Calculated results with some random noise added

| crystal | space group | case | method | remark | result |
|---|---|---|---|---|---|
| beta-Si$_{3}$N$_{4}$ | No. 176 | $\mathrm{Hf_{Si}}$-$\mathrm{V_{Si}}$ associate | approximate HSE06 | the host may rearrange around Hf_Si–v_Si(-2); Hf_Si–v_Si(-4) may not be converged; Hf_Si–v_Si can rearrange into a lower defect | transition level below conduction band (-2/-4) 3.02 eV |
| BeO | No. 186 | S diffusing interstitially, wurtzite, -2 charge state | approximate r²SCAN | - | migration barrier (in all three dimensions) 4.17 eV |
| beta-Ga$_{2}$O$_{3}$ | - | $\mathrm{Li_{Ga}}$ | approximate HSE06 | - | transition level above valence band (-1/-2) 1.41 eV |
| monoclinic HfO$_{2}$ | - | $\mathrm{In_{Hf}}$-$\mathrm{La_{Hf}}$ associate | approximate HSE06 | the host may rearrange around In_Hf–La_Hf(0) | transition level above valence band (0/-2) 1.23 eV |
| InGaZnO4 | P2/m | interstitial F next to interstitial F, an ordered alloy | approximate HSE06 | F_i can rearrange into a lower defect | binding energy (positive if they attract) (Fermi level at mid-gap) 1.74 eV |
| AlN | - | Cr diffusing interstitially, neutral | approximate HSE06 | At the highest saddle the closed shell isn't the lowest electronic state; If the spin changes on the way, to 4 unpaired electrons, the barrier in r2SCAN could be as low as 1.31 eV; If the spin changes on the way, to 4 unpaired electrons, the barrier in HSE06 could be as low as 1.23 eV; If the spin changes on the way, to 2 unpaired electrons, the barrier in r2SCAN in the smaller cell could be as low as 1.58 eV | migration barrier (within the (0 0 1) plane) 2.82 eV |
| bixbyite Sc$_{2}$O$_{3}$ | - | $\mathrm{Si_{Sc}}$-$\mathrm{Zr_{Sc}}$ associate | approximate HSE06 | - | transition level above valence band (0/-1) 6.02 eV |
| monoclinic ZrO$_{2}$ | No. 14 | $\mathrm{La_{Zr}}$-$\mathrm{Ta_{Zr}}$ associate | approximate HSE06 | the host may rearrange around La_Zr–Ta_Zr(+2); the host may rearrange around La_Zr(+2) | binding energy (positive if they attract) (Fermi level at the host's own trapped hole's level) -0.29 eV |
| zircon-type HfSiO$_{4}$ | - | $\mathrm{Al_{Si}}$-$\mathrm{Si_{Hf}}$ associate | approximate HSE06 | Al_Si–Si_Hf can rearrange into a lower defect | binding energy (positive if they attract) (between neutral defects) 0.82 eV |
| alpha-quartz SiO$_{2}$ | No. 154 | $\mathrm{V_{O}}$-$\mathrm{V_{O}}$ associate | approximate HSE06 | at or just beyond a band edge in HSE06 | transition level above valence band (-1/-2) 8.15 eV |
| diamond cubic Si | Fd-3m | Au on Si's site next to Ge on Si's site | approximate HSE06 | - | binding energy (positive if they attract) (between neutral defects) -0.07 eV |
| TiSi2 | Fddd | Nb migration by the vacancy mechanism, C54, on Ti's site, paired with a vacancy of Ti | approximate r²SCAN | - | migration barrier (in all three dimensions) 4.78 eV |
| wurtzite GaN | P63mc | As on N's site next to interstitial Li | approximate HSE06 | - | binding energy (positive if they attract) (Fermi level at the conduction band's bottom) 0.6 eV |
| diamond-cubic Ge | Fd-3m | Al on Ge's site next to interstitial Li | approximate HSE06 | - | binding energy (positive if they attract) (Al_Ge(-1) + Li_i(+1) → Al_Ge–Li_i(0)) 0.19 eV |
| ZnO | - | $\mathrm{Ag_{Zn}}$-$\mathrm{In_{Zn}}$ associate | approximate HSE06 | - | binding energy (positive if they attract) (Ag_Zn(-1) + In_Zn(+1) → Ag_Zn–In_Zn(0)) 0.25 eV |
| CdTe | - | $\mathrm{P_{Te}}$-$\mathrm{P_{Te}}$ associate | approximate HSE06 | the host may rearrange around P_Te(+1) | binding energy (positive if they attract) (P_Te(+1) + P_Te(+1) → P_Te–P_Te(+2)) 1 eV |